Q: What does ML-r²SCAN give for monoclinic Rb₂Al₃P₄RuO₁₇ [Cm, no. 8]?
A: The K0 is 68 GPa.

Task: estimate the ML-r²SCAN result for Cu with Be in solid solution (650 K).
Answer: free energy of grain boundary segregation -0.40 eV

Q: What does ML-r2SCAN+rVV10 give for the Ca (111)/Fe2P-structured Pd₂Si (0001) interface (remark: this method failed a lab check)?
A: The ideal work of separation (W_sep) is 2.47 J/m2.

Task: estimate the ML-r²SCAN result for monoclinic Zr₃Cd₄Te₂S₁₄ [C2, no. 5].
Answer: ion-clamped dielectric constant (r²SCAN) 8.2

Q: What does ML-r2SCAN+rVV10 give for triclinic C₅H₅O₄Cl [P1̄, no. 2]?
A: The effective hole mass is 6.1 mₑ.

Q: What does ML-r²SCAN give for MgFeO(GdO3) [Pccn]?
A: The high-frequency dielectric constant is 4.83.

Task: estimate the ML-r2SCAN+rVV10 with HSE06 band edges result for a silicon self-interstitial in trigonal BeGaSiP₃ [P3₁, no. 144] (under the most favorable growth conditions for the defect) (remark: further charges may be stable).
Answer: defect formation energy E^f for a mid-gap Fermi level 3.96 eV

Q: What does ML-r2SCAN+rVV10 give for amorphous Ti56Si44 oxynitride with 40% N (remark: a learned potential made the glass)?
A: The mass per unit volume is 3.46 g cm⁻³.

Task: estimate the ML-r²SCAN result for Dy5In6Ga9 [Pmm2].
Answer: intraband plasma frequency 3.90 eV

Task: estimate the ML-r²SCAN result for Pb5Si [Cmmm].
Answer: formation enthalpy 0.18 eV atom⁻¹

Q: What does ML-r2SCAN+U and HSE06 give for tetragonal CaFeO₂ [I4₁/a, no. 88]?
A: The εs is 14.1.

Q: What does ML-r²SCAN give for orthorhombic Ti₄ZnSbC [Cmcm, no. 63]?
A: The intrinsic resistivity at 300 K is 83 μΩ-cm.

Task: estimate the ML-r2SCAN+rVV10 result for the Pb (001)/spinel-structured ZnGa₂O₄ (001) interface (remark: this method failed a lab check).
Answer: ideal work of separation (W_sep) 0.59 J/m2

Q: What does ML-r²SCAN give for a (112)-oriented surface of tetragonal VTaF₆ [I4/mmm, no. 139] (from the bulk band edges)?
A: The ionization potential is 4.03 eV.

Task: estimate the ML-r2SCAN with HSE06 band edges result for technetium at an interstitial site in orthorhombic Y₂W₃O₁₂ [Pbcn, no. 60] (under the most favorable growth conditions for the defect) (remark: further charges may be stable).
Answer: defect formation energy E^f for a mid-gap Fermi level 3.34 eV

Q: What does ML-r2SCAN+rVV10 give for amorphous B₂O₃-La₂O₃-P₂O₅ (molar ratio 53:42:5) (remark: a learned potential made the glass)?
A: The mass per unit volume is 4.48 g cm⁻³.